Values estimated by a neural network for possibly hypothetical materials.

amorphous Al21Te47Se32 by ML-DFT (r2SCAN) (remark: a learned potential made the glass) => static dielectric constant 19.4
amorphous Zn22Si7.7W6.2Ge2.7O61.4 by ML-DFT (r2SCAN) (remark: a learned potential made the glass) => static dielectric constant 10.1
amorphous Sb26Ge12Se46Te16 by ML-DFT (r2SCAN) (remark: a learned potential made the glass) => static dielectric constant 21.3
amorphous Sc35.1Sr8.8O45.5N10.7 by ML-DFT (r2SCAN) (remark: a learned potential made the glass) => static dielectric constant 19.5
amorphous Y42O48.2N9.9 by ML-DFT (r2SCAN) (remark: a learned potential made the glass) => static dielectric constant 19.5
amorphous tin-hafnium-tellurium (45 at.% Sn, 15 at.% Hf and 40 at.% Te) by ML-DFT (r2SCAN) (remark: a learned potential made the glass) => static dielectric constant 30.3
amorphous Mg20.5Sn11.2Si6Hf2.4O59.8 by ML-DFT (r2SCAN) (remark: a learned potential made the glass) => static dielectric constant 11.5
amorphous Sc59Al41 oxynitride with 11% N by ML-DFT (r2SCAN) (remark: a learned potential made the glass) => static dielectric constant 15.8